# Predictions of a model fitted to DFT (not calculations)

## V2O5 (Pmmn, #59), chromium-for-vanadium substitution (Cr_V), growth conditions giving the lowest defect formation energy
ML-r2SCAN+rVV10 with HSE06 band edges results
remark: further charges may be stable
formation energy with Fermi level in mid gap: 0.89 eV

## HfGeS3 (Pnma, #62), interstitial oxygen atom (O_i), growth conditions giving the lowest defect formation energy
ML-r2SCAN+rVV10 with HSE06 band edges results
remark: further charges may be stable
formation energy with Fermi level in mid gap: 1.65 eV